Machine-learning estimates for known or invented materials (not simulated directly).

[an ML model of a dielectric-dependent hybrid + spin-orbit coupling] junction between Ba₀.₅Ca₀.₅HfO₃ and KTa₀.₇₅Nb₀.₂₅O₃, (001) orientation, at the in-plane lattice constant of SrTiO₃ (remark: this method failed a lab check): hole barrier from the first layer into the second = -0.04 eV
[ML-r2SCAN+rVV10 with HSE06 band edges] I41/a CaMoO4(101) on F-43m BAs(110): valence offset (film less substrate) = -3.40 eV